1. antimony(III) oxyfluoride (SbOF) in Pbca: ML-r2SCAN+rVV10 hole effective mass 2.21 m0